Estimates for ideal, clean interfaces

Calculations on trigonal CaZn<sub>2</sub>P<sub>2</sub>(10-11) on orthorhombic YCuS<sub>2</sub>(101) with estimated r²SCAN+rVV10 yield a work of interfacial separation of 0.87 J m⁻².